| compound | method | remark | conduction band offset (barrier for electrons) [eV] |
|---|---|---|---|
| a-Al0.8Sr0.2O1.02N0.25/4H-SiC interface | ML-r2SCAN with hybrid band edges | a learned potential made the glass; this method failed a lab check | 0.64 |
| a-AlO1.29N0.14/Si interface | ML-r2SCAN with hybrid band edges | a learned potential made the glass; this method failed a lab check | 1.41 |
| a-Hf0.9La0.1O1.95/4H-SiC interface | ML-r2SCAN with hybrid band edges | a learned potential made the glass; this method failed a lab check | 0.83 |
| a-Y0.8Hf0.2O1.6/4H-SiC interface | ML-r2SCAN with hybrid band edges | a learned potential made the glass; this method failed a lab check | 0.10 |
| a-Nb0.8Mg0.2O1.6N0.4/Si interface | ML-r2SCAN with hybrid band edges | a learned potential made the glass; this method failed a lab check | 0.03 |
| a-Er2Si2O7/GaAs interface | ML-r2SCAN with hybrid band edges | a learned potential made the glass; this method failed a lab check; 4f levels left out | 2.78 |
| a-In2O3/InGaAs2 interface | ML-r2SCAN with hybrid band edges | a learned potential made the glass; this method failed a lab check | -0.59 |
| a-Al0.6B0.4O1.29N0.14/Si3Ge interface | ML-r2SCAN with hybrid band edges | a learned potential made the glass; this method failed a lab check | 2.41 |